According to ML-r2SCAN, HfO₂ covered by crystalline W₃Ni (remark: a learned potential made the glass) has a rigid work of separation of 3.0 J m-2.

At the ML-r²SCAN with hybrid band edges level, amorphous Ta0.9Nb0.1O2.5 on monolayer WS2 (remark: a learned potential made the glass; this method failed a lab check) shows a conduction band offset (insulator relative to the semiconductor) of 0.5 eV.